{"compound": "Zr6CrI12", "space_group": "R-3", "method": "ML-r²SCAN+rVV10 shifted to the HSE06 gap", "onset of direct absorption at 10 per μm [eV]": 2.17}
{"compound": "Ac2CN2S2", "space_group": "I4/mmm", "method": "ML-r²SCAN shifted to the HSE06 gap", "onset of direct absorption at 10 per μm [eV]": 4.73}